At the ML-r²SCAN level, the interface between YAg and AlGaSb2(001) shows an interface energy E_int of -0.82 J m⁻².